Estimates, from a fitted model

# ML-estimated bandgap [electronvolts]; ML-estimated total thermal conductivity [W/(m K)]; ML-estimated Debye temperature θ_D [K]; ML-estimated heat of formation [eV/atom]
ytterbium cadmium nickel phosphide Yb2Cd2NiP4: 0.8 2.74 273 -0.86
ZnHg3PbSe2Cl6: 2.8 0.313 138 -0.86
Ba2As1.7Sb0.3S5: 2.1 0.69 216 -1.23
Zn3P2O7.04Se0.96: 4.3 1.80 350 -2.13
KRb2InSn2S7: 2.6 0.68 183 -1.00
Ge0.91Sn0.09: 0.49 7.0 335 0.00
europium cobalt tin telluride EuCo2SnTe4: 0.39 1.12 183 -0.59
FeS4Pb3Cl: 1.1 0.73 187 -0.66
neodymium magnesium tungsten oxide Nd2MgWO6: 1.0 3.24 429 -3.14
In4GeS7: 2.1 1.18 244 -0.65
Hf0.85Zr0.15S3: 2.0 3.92 260 -1.53
sodium silver gallium oxide Na2AgGa3O6: 3.2 3.38 382 -1.91
CsTb9Cd4Se7.2Te10.8: 1.4 0.94 171 -1.49
RuS1.72Te0.2: 1.2 10.3 481 -0.64
ZrS0.38Se1.62: 1.2 5.0 226 -1.56
tetragonal Ba0.6Sr2.4Yb2O5H2 (No. 139): 1.8 2.03 335 -2.66
FeGeSe3: 1.2 3.33 207 -0.39
K2LiBS3: 3.7 1.22 238 -1.22
Cs6Pb2SeI4Br4: 2.9 0.277 103 -1.50
Ca0.6Cd0.4Cl2: 6.2 1.60 213 -2.21
Ag3As0.1Sb0.9O3: 2.3 0.59 164 -0.72
lead iridium oxide PbIrO4: 0.46 2.97 257 -0.89
sodium phosphide NaP15: 1.6 4.21 319 -0.10
NdSc0.05In0.95O3: 4.2 3.61 423 -2.87